ML-r²SCAN with HSE06 band edges predicts that NiSb on Si(110) (remark: this method failed a lab check) has an n-type Schottky barrier height of 0.6 eV.
ML-r²SCAN and r²SCAN+rVV10 gives C₂O₃ (space group #19) an optical permittivity ε_opt of 2.4.
ML-DFT (r2SCAN) predicts that a-SiO₂/(Sc,Cs)Ox/a-HfO₂ (Sc:Cs = 75:25 in the interlayer) (remark: a learned potential made the glass; this method failed a lab check; the HfO2 is largely crystalline) has a ΔVth of -0.63 V.
ML-hybrid DFT (HSE06) gives LiSr3TaO6 (space group R-3c) a predicted E_gap of 5.4 eV.
ML-r²SCAN+rVV10 predicts that bilayer LaGeTe₃ (remark: this method failed a lab check) has a work of adhesion (Wad) of 0.28 J m-2.
ML-r²SCAN with HSE06 band edges predicts that the Ru₂Si/6H-SiC(0001̄) interface (remark: this method failed a lab check) has an n-type Schottky barrier height of 1.1 eV.
ML-r²SCAN with HSE06's shift gives glassy Ga₃₈Ge₁₈Te₄₄ (remark: a learned potential made the glass; this method failed a lab check) a predicted Tauc gap of 0.8 eV.
an ML model of the study of a defect (r²SCAN, against HSE06's band edges) predicts that Pd on Cu's site in Cu2GeTeS2 (space group Imm2) (remark: further charges may be stable) has a defect formation enthalpy at mid-gap EF under the growth conditions most favourable to the defect of 1.3 eV.
ML-r²SCAN+rVV10 with HSE06 band edges gives a NaAlF₄(010)/FeF₂(110) junction a VBO (NaAlF₄ − FeF₂) of -4.2 eV.
ML-DFT (r2SCAN) gives AlSn₃Pt₂Sc₂ (space group #8) an enthalpy of formation of -0.8 eV atom⁻¹.
ML-r²SCAN+rVV10 predicts that ordered CsBr₀.₈Cl₀.₂ (space group #121) has a hole mass of 4 m₀.
ML-DFT (r2SCAN) predicts that the (010) surface plane of Nb₂Re₆Te (space group #63) has a surface formation energy of 0.1 J m-2.
ML-r²SCAN with HSE06 band edges predicts that the Fe₃Ge/diamond(001) interface (remark: this method failed a lab check) has an n-type Schottky barrier height of 4.2 eV.
ML-hybrid DFT (HSE06) gives MnGe₂F₆ (space group #14) a predicted E_gap of 5.3 eV.
ML-r²SCAN+rVV10 with HSE06 band edges predicts that a cubic ZnS(100)/MoSe₂(0001) junction has a VBO (ZnS − MoSe₂) of -0.2 eV.
ML-r²SCAN+rVV10 with HSE06 band edges predicts that I4/mmm WSi2(101) on F-43m Li2AgSb(110) (remark: this method failed a lab check) has an n-type Schottky barrier height of 0.7 eV.